Estimates, from a fitted model

For each compound: ML-estimated band gap [eV]; ML-estimated thermal conductivity k [W/(m K)]; ML-estimated fusion temperature [kelvin]; ML-estimated volume per atom [Å³/atom]; ML-estimated formation enthalpy [eV/atom]
BaV0.4Nb0.6S3 | 0.59 0.56 1582 22.9 -1.67
Cs2PtCl5.1I0.9 | 1.87 0.54 732 31.3 -1.38
Ag2AsS3 | 1.85 0.279 733 21.5 -0.13
Ba2MnO5 | 1.24 1.55 1589 15.81 -2.44
MoSe1.88S0.12 | 1.53 22.1 1474 19.92 -0.80
CeGeO4 | 2.91 8.0 1779 12.67 -2.84
Sn0.92Ca0.08Se | 0.84 0.85 1038 27.0 -0.54
Al0.09Ga0.91As | 1.52 13.3 1395 22.6 -0.43
Ba3BN3 | 1.73 1.72 1239 21.0 -0.99
CdK4S8SeSn3 | 2.56 0.67 956 27.9 -0.96
NiPO0.76Se2.24 | 1.57 4.13 983 19.85 -0.54
AgIrPtSe4 | 0.58 1.44 1183 20.7 -0.31
CdSi0.92Ge0.08As2 | 1.46 3.72 1103 23.7 -0.18
PbW0.4Mo0.6O4 (No. 14) | 3.33 1.32 1255 14.84 -1.84
As2Se9W2 (No. 9) | 1.19 1.69 807 24.9 -0.26
Cr1.6B0.4O3 | 2.96 7.0 2075 9.27 -2.42